Estimates, from a fitted model

# ML-estimated Debye temperature [kelvins]; ML-estimated shear modulus [GPa]; ML-estimated enthalpy of formation [eV atom⁻¹]; ML-estimated bulk modulus [GPa]; ML-estimated highest optical phonon frequency [cm-1]
AlMg6As5 340, 29.8, -0.73, 53, 344
K0.9Na0.1MgBi 210, 14.8, -0.56, 25.1, 252
RhCdGd4 180, 23.4, -0.46, 59, 165
CuAg2I4 100, 6.1, -0.35, 17.8, 166
PrOTe 250, 32.8, -2.53, 75, 404
Ag0.93Ru0.07 220, 31.9, 0.12, 106, 181
Mo3CdZnO8 440, 65, -1.88, 166, 825
Ge4Cu5 330, 44.4, -0.01, 105, 259
Tb2Ge4PtSn6 230, 33.9, -0.47, 74, 215
niobium diphosphide (NbP2) 600, 118, -0.77, 181, 453
La7Co3 (P6_3mc) 160, 12.1, -0.13, 32.2, 167
V2LiRbO6 (Fdd2) 300, 14.8, -2.42, 26.9, 1013
diyttrium triselenide (Y2Se3) 250, 25.8, -2.14, 55, 224
Cd4Ca2Ba3Sb6 210, 22.9, -0.82, 38.2, 174
Ta2Ti1.29Si2.71 460, 124, -0.72, 193, 481
CeB2Fe3 470, 94, -0.40, 176, 621
Rb2V2Sb2O 180, 19.4, -0.94, 35.3, 571
KNi2O2.78Te1.22 (Fd-3m) 260, 26.0, -1.17, 62, 596
Ti5Ni0.23Sb2.77 320, 55, -0.63, 113, 321
DyYO 320, 51, -2.16, 90, 364
HoLaSb3 (Pbcm) 210, 31.6, -1.05, 65, 176
CoY2C4 500, 73, -0.38, 143, 1258
Pt3Ba 200, 45.5, -0.56, 123, 194
YBrO 260, 27.1, -3.31, 42.9, 528
Al9Rh2Ba 420, 58, -0.55, 85, 394
LaBAsN 340, 44.8, -1.13, 85, 1385
ScMgP 490, 56, -1.03, 79, 343
Mn6TeMo6 370, 77, -0.05, 159, 313
Cu0.5Co0.5 390, 61, 0.07, 155, 267
RhNi2ReGa3Al 350, 73, -0.49, 183, 341
YCuSb2 220, 26.5, -0.71, 75, 183
RbSe2 140, 7.3, -0.74, 13.8, 263